Approximate values from a learned model for real and hypothetical materials (not calculations).

With ML-r2SCAN with HSE06 band edges, we obtain for Y3Si5 on GaN(10-10) (remark: this method failed a lab check) a barrier height ΦBn of 0.70 eV.
With ML-r2SCAN with HSE06 band edges, we obtain for TiCu/AlGaN₂(0001) (remark: this method failed a lab check) a barrier height ΦBn of 1.20 eV.
Calculations on Mo₂B/SiGe(110) with ML-r2SCAN with HSE06 band edges (remark: this method failed a lab check) yield a barrier height ΦBn of 0.61 eV.
Calculations on PtSb/Si(100), with Zn segregation with ML-r2SCAN with HSE06 band edges (remark: this method failed a lab check) yield a barrier height ΦBn of 0.67 eV.
With ML-r2SCAN with HSE06 band edges, we obtain for Mg₂La/ZnSe(001) (remark: this method failed a lab check) a barrier height ΦBn of 0.38 eV.
With ML-r2SCAN with HSE06 band edges, we obtain for BePd/BAs(001) (remark: this method failed a lab check) a barrier height ΦBn of 1.39 eV.
Calculations on Pt₂Ga₃/Si(111), with As segregation with ML-r2SCAN with HSE06 band edges (remark: this method failed a lab check) yield a barrier height ΦBn of 0.50 eV.
Calculations on Ag₃Sb/GaP(100) with ML-r2SCAN with HSE06 band edges (remark: this method failed a lab check) yield a barrier height ΦBn of 1.42 eV.
Calculations on TiCu/Si(111), with Mg segregation with ML-r2SCAN with HSE06 band edges (remark: this method failed a lab check) yield a barrier height ΦBn of 0.31 eV.
With ML-r2SCAN with HSE06 band edges, we obtain for RhPb₂/Ge(110) (remark: this method failed a lab check) a barrier height ΦBn of 0.63 eV.
With ML-r2SCAN with HSE06 band edges, we obtain for VAu₂/GaSb(100) (remark: this method failed a lab check) a barrier height ΦBn of 0.45 eV.
With ML-r2SCAN with HSE06 band edges, we obtain for Zr2Si on AlP(001) (remark: this method failed a lab check) a barrier height ΦBn of 0.50 eV.
Calculations on Ti₂Ga₃/BeTe(110) with ML-r2SCAN with HSE06 band edges (remark: this method failed a lab check) yield a barrier height ΦBn of 1.66 eV.
Calculations on NbB/GaN(0001̄) with ML-r2SCAN with HSE06 band edges (remark: this method failed a lab check) yield a barrier height ΦBn of 0.20 eV.
Calculations on ZrSi/AlGaN₂(0001̄) with ML-r2SCAN with HSE06 band edges (remark: this method failed a lab check) yield a barrier height ΦBn of 1.39 eV.
With ML-r2SCAN with HSE06 band edges, we obtain for NiZn on 6H-SiC(0001) (remark: this method failed a lab check) a barrier height ΦBn of 1.13 eV.
With ML-r2SCAN with HSE06 band edges, we obtain for IrGa/GaN(0001) (remark: this method failed a lab check) a barrier height ΦBn of 0.99 eV.
With ML-r2SCAN with HSE06 band edges, we obtain for LaRh₂/Cd₂SeTe(001) (remark: this method failed a lab check) a barrier height ΦBn of -0.29 eV.
With ML-r2SCAN with HSE06 band edges, we obtain for LaIr₅/CdS(0001) (remark: this method failed a lab check) a barrier height ΦBn of -0.32 eV.
With ML-r2SCAN with HSE06 band edges, we obtain for NbRh₃/β-Ga₂O₃(010) (remark: this method failed a lab check) a barrier height ΦBn of 0.60 eV.
With ML-r2SCAN with HSE06 band edges, we obtain for YPt₂/3C-SiC(100) (remark: this method failed a lab check) a barrier height ΦBn of 0.66 eV.
Calculations on NbAl₃/diamond(110) with ML-r2SCAN with HSE06 band edges (remark: this method failed a lab check) yield a barrier height ΦBn of 4.40 eV.
Calculations on Co₂Si/Si(111), with Ga segregation with ML-r2SCAN with HSE06 band edges (remark: this method failed a lab check) yield a barrier height ΦBn of 0.57 eV.
Calculations on ScPd₃/Si(100) with ML-r2SCAN with HSE06 band edges (remark: this method failed a lab check) yield a barrier height ΦBn of 0.47 eV.